# Predictions of a model fitted to DFT (not first-principles results)

1. cubic TiN(100)/tetragonal Pb2ZrTiO6(110) [perovskite (100)] stack: ML-r2SCAN+rVV10 with HSE06 band edges (remark: this method failed a lab check) n-type Schottky barrier height 0.3 eV
2. BaSi2O5 (barium disilicate) (space group Pnma): ML-DFT-r2SCAN electronic contribution to the dielectric constant 2.6
3. Li2TiTeO6 (space group R3): ML-r2SCANh static dielectric constant ε0 19
4. ordered K1.75Rb0.25ZnTe2 (space group P-1): ML-r2SCAN+rVV10, without spin-orbit coupling, over all directions me* 0.27 m_e
5. GdI (space group P63/mmc), (11-21) surface: ML-r2SCAN+rVV10 surface energy σ 0.6 J/m^2
6. ordered Cs0.25K0.5Li0.25NdTe2 (space group C2/m), temperature: 300: ML-r2SCAN+rVV10 directionally averaged lattice thermal conductivity κl at 300 K for a monoisotopic composition (Peierls–Boltzmann equation, r2SCAN) 1.1 W m⁻¹ K⁻¹
7. Na(110) on Ni2Si(100) (Co2Si structure): ML-r2SCAN+rVV10 (remark: this method failed a lab check) separation work 1.5 J/m^2
8. (010) Y2Rh3Ga9 surface (space group Cmcm): ML-RPBE H adsorption energy (RPBE) -0.1 eV
9. Cc Ga2Se3(010) on R-3c InF3(01-12): ML-r2SCAN+rVV10 (remark: this method failed a lab check) ideal work of separation (W_sep) 0.9 J/m^2
10. (211) NbV3 surface (space group Fm-3m): ML-DFT-r2SCAN vacuum work function 3.9 eV
11. SrLaMg6 (space group Amm2): ML-DFT-r2SCAN bulk modulus K 31 GPa
12. a-Si0.91Y0.09OxNy (N/(N+O) = 0.54): ML-r2SCAN+rVV10 (remark: a learned potential made the glass) density (d) 3.0 g/cc
13. Ce9Y3Co4Te4 (space group P2/m), neutral Co vacancy, Co-rich: ML-r2SCAN+rVV10 E_f 0.7 eV
14. F-43m SiGe(110) on P4/nmm WO3(001): ML-r2SCAN+rVV10 with HSE06 band edges Ev(SiGe) - Ev(WO3) 2.2 eV
15. ScP (space group Fm-3m): ML-r2SCAN, quasi-harmonic to first order mean linear thermal expansion coefficient at 300 K from r2SCAN 10 ppm/°C
16. GaAs1−xSbx (x = 0.6875)/InxGa1−xSb (x = 0.1875) interface, coherently strained to (001)-oriented InAs0.75P0.25: ML-HSE06 + SOC (remark: this method failed a lab check) Ec(In0.1875Ga0.8125Sb) - Ec(GaAs0.3125Sb0.6875) 0.2 eV
17. (010) AgGaSeS surface (space group Cc): ML-r2SCAN+rVV10 IP 6.0 eV
18. Ge3Pb3S8 (space group P-1): ML-r2SCAN+rVV10 (remark: without LO-TO splitting) highest Γ-point phonon frequency 418 1/cm
19. Lu3ScSe2 (space group Immm), (130) surface: ML-DFT-r2SCAN vacuum work function 3.1 eV
20. (011) Hg2Sn(SO4)2 surface (space group P-1): ML-DFT-r2SCAN surface energy σ 0.2 J/m^2
21. Y2RhAuAl4 (space group Amm2): ML-DFT-r2SCAN shear modulus G 58 GPa
22. bilayer CoPtTe4: ML-r2SCAN+rVV10 (remark: this method failed a lab check) work of adhesion (Wad) 0.72 J/m^2
23. amorphous Al58B25Si17 oxide: ML-r2SCAN+rVV10 (remark: a learned potential made the glass) formation energy E_f -3.0 eV atom⁻¹
24. Ac3NS3 (space group Pnma): ML-DFT-r2SCAN electronic contribution to the dielectric constant 5.9
25. Sc3GaSb7C3 (space group I4mm): ML-DFT-PBEsol bulk resistivity at room temperature 24 μΩ·cm
26. Ti4V3Te2O9 (space group P21/m): ML-r2SCAN+rVV10 plasma energy ħω_p 1.6 eV
27. Ag2SeO3 (space group P21/c), Se vacancy: ML-r2SCAN with HSE06 band edges (remark: further charges may be stable) (+1/0) CTL above the VBM 0.9 eV
28. amorphous Pr0.8Al0.2O1.5 on GaN: ML-r2SCAN with hybrid band edges (remark: a learned potential made the glass; this method failed a lab check; 4f levels left out) conduction band discontinuity (Pr0.8Al0.2O1.5 minus GaN) 1.7 eV
29. (011) CaLa2Te3 surface (space group Immm): ML-r2SCAN+rVV10 vacuum work function 2.6 eV
30. Zr3B4 (space group Immm): ML-DFT-r2SCAN bulk resistivity at room temperature 16 μΩ·cm
31. MnFe2Al5 (space group P4/mmm), neutral Al vacancy, Al-rich: ML-DFT-r2SCAN E_f 1.5 eV
32. W2S3O10 (space group C2/c): ML-DFT-r2SCAN estimated band gap 1.4 eV